Surrogate-model predictions

When hexagonal WC(112̄0) on rhombohedral Bi₃Se₄(0001) is calculated with ML-predicted r2SCAN+rVV10, the interfacial work of separation is 1.97 J/m². When tetragonal Y₂Ge₂O₇(001) on tetragonal PtS(101) is calculated with ML-predicted r2SCAN+rVV10, the interfacial work of separation is 1.18 J/m². We ran ML-predicted r2SCAN+rVV10 on hexagonal Ru(101̄0) on α-B₆O(101̄1) (remark: this method failed a lab check: work of separation) and found that its interfacial work of separation is 3.94 J/m². When cubic YIr₂(111) on hexagonal Sm(0001) is calculated with ML-predicted r2SCAN+rVV10, the interfacial work of separation is 3.23 J/m². When orthorhombic PtSi(101) on hexagonal YGa₂(112̄0) is calculated with ML-predicted r2SCAN+rVV10, the interfacial work of separation is 2.74 J/m². When monoclinic Pd₇Se₂(100) on A15 Cr₃Si(111) is calculated with ML-predicted r2SCAN+rVV10, the interfacial work of separation is 4.06 J/m². We ran ML-predicted r2SCAN+rVV10 on zinc-blende AlSb(110) on sulvanite-type Cu₃TaTe₄(110) and found that its interfacial work of separation is 0.67 J/m². When AuCu3-type TmIn₃(110) on cubic LaSb(100) is calculated with ML-predicted r2SCAN+rVV10, the interfacial work of separation is 1.22 J/m². We ran ML-predicted r2SCAN+rVV10 on cubic LaRu₂(100) on cubic GaAs(110) (remark: this method failed a lab check: work of separation) and found that its interfacial work of separation is 2.03 J/m². When cubic InP(100) on c-BN(100) is calculated with ML-predicted r2SCAN+rVV10, the interfacial work of separation is 2.21 J/m². We ran ML-predicted r2SCAN+rVV10 on hexagonal Pt₂Ge(101̄0) on trigonal MgI₂(0001) (remark: this method failed a lab check: work of separation) and found that its interfacial work of separation is 0.4 J/m². When P6/mmm NbAu2(10-11) on Pm-3m SmRh(110) is calculated with ML-predicted r2SCAN+rVV10, the interfacial work of separation is 3.07 J/m². We ran ML-predicted r2SCAN+rVV10 on antifluorite Ir₂P(111) on β-Ag₂MoO₄(111) (remark: this method failed a lab check: work of separation) and found that its interfacial work of separation is 1.16 J/m². When Fm-3m YSe(100) on Pm-3n V3Si(100) is calculated with ML-predicted r2SCAN+rVV10, the interfacial work of separation is 1.94 J/m². We ran ML-predicted r2SCAN+rVV10 on orthorhombic Ta₃N₅(001) on orthorhombic CaCl₂(010) and found that its interfacial work of separation is 0.57 J/m². When B2 YAg(111) on cubic BeSe(110) is calculated with ML-predicted r2SCAN+rVV10 (remark: this method failed a lab check: work of separation), the interfacial work of separation is 0.96 J/m².